Machine-learning estimates, not calculations

I41md NbAs(001) on I-42m NiSi3P4(100)
functional: surrogate r²SCAN+rVV10
remark: this method failed a lab check: work of separation
work of separation: 3.24 J/m^2